Compound & Theory & Remark & Estimated Tauc band gap [eV] \\
\hline
amorphous Fe76Mg24 oxide & ML-r²SCAN with HSE06's shift & a learned potential made the glass; this method failed a lab check & 3.83 \\
a-(ZrO2)0.66(SiO2)0.21(TiO2)0.09(BaO)0.04 & ML-r²SCAN with HSE06's shift & a learned potential made the glass; this method failed a lab check & 4.67 \\
a-Ge37Te19Se2S42 (at.%) & ML-r²SCAN with HSE06's shift & a learned potential made the glass; this method failed a lab check & 1.08 \\
a-Zr0.62Hf0.38O0.8N0.8 & ML-r²SCAN with HSE06's shift & a learned potential made the glass; this method failed a lab check & 3.03 \\